Rough figures, taken from calculations and perturbed at random

wurtzite AlN (space group P63mc, hexagonal), Ga_Al-C_N
functional: approximate HSE
transition level above valence band (+1/0): 0.82 eV

4H-SiC (space group P63mc, hexagonal), S_C-As_Si
functional: approximate HSE
transition level above valence band (+3/+2): 1.33 eV

diamond cubic Si, Pt_Si-Al_Si
functional: approximate HSE
transition level above valence band (+1/0): 0.62 eV

monoclinic ZrO2 (space group P21/c, monoclinic), Ga_Zr-C_O
functional: approximate HSE
remark: the host may rearrange around C_O–Ga_Zr(+5); C_O–Ga_Zr(+5) may not be converged
transition level above valence band (+5/+3): 1.59 eV